ML-r²SCAN gives C1 Hf1 Te1 Zr1 in P$\bar{6}$m2, hexagonal an absorptive part of the interband relative permittivity at 2 eV of 12.6.